Machine-learning estimates, not calculations

1. germanium, N_i defect in the first coordination shell of the K interstitial: ML-predicted HSE06 binding energy (attraction positive) for K_i(+1) + N_i(-1) → K_i–N_i(0) 0.95 eV
2. 4H-SiC, substitutional Au on the Si site in the first coordination shell of an interstitial N atom: surrogate HSE06 complex binding energy with E_F at mid-gap 1.57 eV
3. zinc-blende InP (space group F-43m), complex of the Cl-on-P substitution and As occupying one In site at nearest-neighbour separation: surrogate HSE06 neutral-state association energy 1.26 eV
4. bixbyite In2O3, B_In-P_O complex: ML-estimated HSE06 pair binding energy (B_In(0) + P_O(+1) → B_In–P_O(+1)) 1.86 eV
5. monoclinic HfO2 (space group P21/c), P_O-W_Hf complex: ML-predicted HSE06 neutral binding energy 2.35 eV
6. α-quartz SiO2, single Be atom replacing Si with B on the Si sublattice as its nearest neighbour: estimated HSE06 pair binding energy for a Fermi level at mid-gap -0.95 eV
7. zinc-blende GaP (space group F-43m), complex of Sn replacing a Ga atom and Sr substituting for Ga: ML-estimated HSE06 energy gain upon Sn_Ga(+1) + Sr_Ga(-1) → Sn_Ga–Sr_Ga(0) 0.33 eV
8. diamond cubic Si (space group Fd-3m), chlorine atom at an interstitial site beside boron replacing a silicon atom: surrogate HSE06 equilibrium binding energy at the conduction band's bottom 0.7 eV